Surrogate-model predictions for real and hypothetical materials:

We ran ML-r2SCAN meta-GGA on amorphous Ta81Mg19 oxynitride with 66% N (remark: a learned potential made the glass) and found that its zero-frequency dielectric constant is 24.4. We ran ML-r2SCAN meta-GGA on amorphous 67.7ZnO·29.7SrO·2.6P$_{2}$O$_{5}$ (remark: a learned potential made the glass) and found that its zero-frequency dielectric constant is 12.3. We ran ML-r2SCAN meta-GGA on amorphous Si52Ga18Ba16Nb14 oxide (remark: a learned potential made the glass) and found that its zero-frequency dielectric constant is 8.1. When amorphous Al56Co44 oxynitride with 11% N is calculated with ML-r2SCAN meta-GGA (remark: a learned potential made the glass), the zero-frequency dielectric constant is 10.7. When amorphous Si60Ga27Ti13 oxide is calculated with ML-r2SCAN meta-GGA (remark: a learned potential made the glass), the zero-frequency dielectric constant is 6.01. We ran ML-r2SCAN meta-GGA on a-Si$_{0.53}$Mg$_{0.38}$B$_{0.09}$O$_{1.35}$N$_{0.15}$ (remark: a learned potential made the glass) and found that its zero-frequency dielectric constant is 6.63. When amorphous 78.5HfO$_{2}$·7.5Al$_{2}$O$_{3}$·10.8TiO$_{2}$·3.2ZrO$_{2}$ is calculated with ML-r2SCAN meta-GGA (remark: a learned potential made the glass), the zero-frequency dielectric constant is 18.7. When a-Ta$_{51}$Se$_{27}$S$_{22}$ is calculated with ML-r2SCAN meta-GGA (remark: a learned potential made the glass), the zero-frequency dielectric constant is 17.9. When amorphous C56H21Si23 at 2.379 g/cm³ is calculated with ML-r2SCAN meta-GGA (remark: a learned potential made the glass), the zero-frequency dielectric constant is 11.1. When a-Al$_{0.63}$Si$_{0.28}$B$_{0.09}$O$_{0.837}$N$_{0.535}$ is calculated with ML-r2SCAN meta-GGA (remark: a learned potential made the glass), the zero-frequency dielectric constant is 8.2. When amorphous C25Sb15As8Se52 is calculated with ML-r2SCAN meta-GGA (remark: a learned potential made the glass), the zero-frequency dielectric constant is 13.8. We ran ML-r2SCAN meta-GGA on amorphous In96N4 oxide (remark: a learned potential made the glass) and found that its zero-frequency dielectric constant is 16.1. We ran ML-r2SCAN meta-GGA on amorphous 87ZrO$_{2}$·10.2Bi$_{2}$O$_{3}$·2.8Al$_{2}$O$_{3}$ (remark: a learned potential made the glass) and found that its zero-frequency dielectric constant is 24.3. When a-Ge$_{44}$Sb$_{14}$Te$_{20}$Se$_{22}$ is calculated with ML-r2SCAN meta-GGA (remark: a learned potential made the glass), the zero-frequency dielectric constant is 28.0. When amorphous 27.8Al$_{2}$O$_{3}$·44.4ZrO$_{2}$·11.1Y$_{2}$O$_{3}$·16.7HfO$_{2}$ is calculated with ML-r2SCAN meta-GGA (remark: a learned potential made the glass), the zero-frequency dielectric constant is 16.6. When amorphous 64.5ZrO$_{2}$·26.2TiO$_{2}$·9.3Nb$_{2}$O$_{5}$ is calculated with ML-r2SCAN meta-GGA (remark: a learned potential made the glass), the zero-frequency dielectric constant is 25.0.